Surrogate-model predictions

bulk 2H-WS2, P_S substitutional defect immediately neighbouring one F atom in an interstitial position by ML-predicted HSE06 (remark: shallow levels aren't counted) => transition level above valence band (0/-1) 0.2 eV
silicon, pair made of a vanadium interstitial and a Cr interstitial by ML-estimated DFT-HSE06 (remark: shallow levels aren't counted) => (+/0) defect level above the top of the valence band 1.06 eV
CuAu-I ordered InGaAs2, Ca substituting for Ga as a nearest neighbour of Zn on the Ga sublattice, an ordered alloy by ML-estimated HSE06 (remark: shallow levels aren't counted) => position of the 0/-1 level above the VBM 0.06 eV
hafnon, HfSiO4, nearest-neighbor pair of Si on the Hf site and Mg replacing a Hf atom by ML-HSE06 (remark: shallow levels aren't counted) => location of ε(+1/0) above the valence band edge 0.56 eV
monoclinic ZrO2 (space group P21/c), complex of beryllium on the zirconium site and a Fe_Zr substitution by surrogate HSE06 (remark: shallow levels aren't counted) => transition level for 0/-1 relative to the VBM 1.32 eV
β-Si3N4, C substituting for N beside substitutional Be on the Si sublattice by ML-estimated HSE06 (remark: shallow levels aren't counted) => energy of the 0/-1 transition above the valence band top 1.41 eV
β-Ga2O3, one F atom in an interstitial position adjacent to substitutional Li on the Ga site by ML-HSE06 (remark: shallow levels aren't counted) => -1/-2 level, VBM-referenced 2.19 eV
4H-SiC, nearest-neighbour pair of Sn at a site normally held by C and the Sr_Si substitutional defect by ML-HSE06 (remark: shallow levels aren't counted) => transition level above valence band (0/-1) 1.87 eV
bixbyite In2O3 (space group Ia-3), interstitial Cr immediately neighbouring Zn occupying one In site by ML-predicted HSE06 (remark: shallow levels aren't counted) => E(+3/+2) − E_VBM 0.19 eV
wurtzite GaN (space group P63mc), complex of Cu at an interstitial site and In at a site normally held by Ga at nearest-neighbour separation by ML-predicted HSE06 (remark: shallow levels aren't counted) => ε(+2/+1) referenced to the valence band edge 0.59 eV
Hf0.5Zr0.5O2 in hafnia's polar orthorhombic form, with Hf and Zr in alternate (001) planes, carbon on the oxygen site next to strontium substituting for hafnium by surrogate HSE06 (remark: shallow levels aren't counted) => ε(-2/-4) referenced to the valence band edge 3.9 eV
α-quartz SiO2 (space group P3221), Na_Si-Cr_i pair by ML-estimated HSE06 (remark: shallow levels aren't counted) => transition level above valence band (+1/0) 2.81 eV
polar orthorhombic HfO2, Si on Hf's site next to interstitial Mn by ML-estimated HSE06 (remark: shallow levels aren't counted) => 0/-1 charge-state transition energy above the VBM 4.5 eV
zinc-blende GaAs, Sr occupying one Ga site next to the Cr_i defect by surrogate HSE06 (remark: shallow levels aren't counted) => ε(0/-1) − E_V 1.32 eV
alpha-Al2O3, nearest-neighbour pair of the Fe-on-Al substitution and Si substituting for Al by ML-predicted HSE06 (remark: shallow levels aren't counted) => transition level for -1/-2 relative to the VBM 7.15 eV
zinc-blende InP, K_In-N_i pair by ML-HSE06 (remark: shallow levels aren't counted) => -1/-2 level, VBM-referenced 1.34 eV
diamond, Pt_C-Cu_i pair by ML-HSE06 (remark: shallow levels aren't counted) => (-1/-2) level measured from the valence band maximum 5.26 eV
cubic Sc2O3, substitutional P on the O site immediately neighbouring Ni at an interstitial site by ML-HSE06 (remark: shallow levels aren't counted) => position of the +4/+3 level above the VBM 1.95 eV
tetragonal SrTiO3, Sn_Sr substitution beside Hf at a Sr site by ML-HSE06 (remark: shallow levels aren't counted) => location of ε(+1/0) above the valence band edge 3.35 eV
Si2N2O (space group Cmc21), Zr_Si substitutional defect and the Cu interstitial side by side by surrogate HSE06 (remark: shallow levels aren't counted) => ε(-1/-3) above the valence band maximum 6.45 eV
bulk hexagonal BN, single I atom replacing N in the first coordination shell of B on the N sublattice by ML-estimated HSE06 (remark: shallow levels aren't counted) => transition level for +2/+1 relative to the VBM 1.7 eV
wurtzite AlN, complex of Si replacing an Al atom and interstitial Ni by estimated HSE06 (remark: shallow levels aren't counted) => +2/+1 ionization level above the VBM 1.82 eV
bulk 2H-MoS2, Te at a site normally held by S and the Y-on-Mo substitution side by side by surrogate HSE06 (remark: shallow levels aren't counted) => location of ε(-1/-2) above the valence band edge 0.67 eV
crystalline InGaZnO4, with Ga and Zn ordered in rows, In vacancy beside a vacancy on the Ga site by surrogate HSE06 (remark: shallow levels aren't counted) => transition level above valence band (-3/-6) 2.56 eV
rutile GeO2 (space group P42/mnm), Sb occupying one Ge site directly beside Cu at an interstitial site by ML-HSE06 (remark: shallow levels aren't counted) => +2/+1 level, VBM-referenced 3.22 eV
periclase (MgO), Be_i defect with interstitial Cu as its nearest neighbour by ML-HSE06 (remark: shallow levels aren't counted) => position of the +1/-1 level above the VBM 6.06 eV
cubic BAs, Ti on B's site next to interstitial Cl by estimated HSE06 (remark: shallow levels aren't counted) => 0/-1 level relative to the VBM 1.55 eV
ZrSiO4 (space group I41/amd), nearest-neighbour configuration of the N-on-O substitution and the Lu_Si substitutional defect by ML-HSE06 (remark: shallow levels aren't counted) => E(+5/+4) − E_VBM 0.03 eV
zinc-blende GaSb, Fe_i interstitial paired with a Sb atom at an interstitial site by ML-predicted HSE06 (remark: shallow levels aren't counted) => +1/0 level relative to the VBM 0.36 eV
cubic Y2O3 (space group Ia-3), K atom at an interstitial site beside substitutional P on the Y sublattice by estimated HSE06 (remark: shallow levels aren't counted) => transition level above valence band (+1/-1) 4.34 eV
rutile SnO2, nearest-neighbor pair of Na replacing a Sn atom and substitutional Ga on the Sn sublattice by ML-HSE06 (remark: shallow levels aren't counted) => ε(-1/-2) referenced to the valence band edge 1.28 eV